Machine-learning estimates, not calculations

{"formula": "wurtzite AlN", "case": "As-on-N substitution adjacent to a vacancy left by a missing Al atom", "xc": "ML-predicted HSE06", "binding energy (positive if they attract) (As_N(0) + v_Al(-2) → As_N–v_Al(-2)) [eV]": 2.56}
{"formula": "HfZrO4", "case": "P_int carrying total charge +3, ordered ferroelectric", "xc": "ML-predicted r2SCAN", "rate-limiting migration barrier [eV]": 1.39}
{"formula": "diamond cubic Si", "sg": "Fd-3m", "case": "nearest-neighbour pair of O at a site normally held by Si and Sb on the Si sublattice", "xc": "ML-estimated HSE06", "stabilization energy of the pair in O_Si(-1) + Sb_Si(+1) → O_Si–Sb_Si(0) [eV]": 1.53}
{"formula": "HfO2", "sg": "Pca21", "case": "As on O's site next to La on Hf's site", "xc": "ML-estimated HSE06", "binding energy associated with As_O(-1) + La_Hf(-1) → As_O–La_Hf(-2) [eV]": -0.08}